# A fitted model's guesses for real and hypothetical materials

According to ML-PBEsol, Sr2CrPt4Ge3 (131) in Fmm2, no. 42 has an E_surf of 1.06 J m-2.

At the ML-r2SCAN+rVV10 level, beta-lead fluoride (331) shows an E_surf of 0.44 J m-2.